| compound | space group | theory | remark | result |
|---|---|---|---|---|
| amorphous B0.6Al0.4O0.91N0.39 on Si | - | ML-r2SCAN with hybrid band edges | a learned potential made the glass; this method failed a lab check | conduction band offset of B<sub>0.6</sub>Al<sub>0.4</sub>O<sub>0.91</sub>N<sub>0.39</sub> with respect to Si 2.36 eV |
| FrClO<sub>3</sub> | R3m | ML-r2SCAN | without LO-TO splitting | ω<sub>max</sub>(Γ) 941 cm-1 |
| HfIr<sub>3</sub>–GaAs (110) interface | - | ML-r2SCAN | - | interface energy per unit area 0.77 J m⁻² |
| Ag<sub>2</sub>PbSnCl<sub>6</sub> | P2<sub>1</sub>3 | ML-r2SCAN+rVV10 | - | predicted energy band gap 3.29 eV |